Neural-network predictions for real and hypothetical materials (not first-principles results).

ML-r2SCAN meta-GGA run on Al3Nb2Pd (#194) finished: C33 = 332 GPa
ML-r2SCAN+U run on Fe4O12Tl3Y (#204) finished: C12 = 142 GPa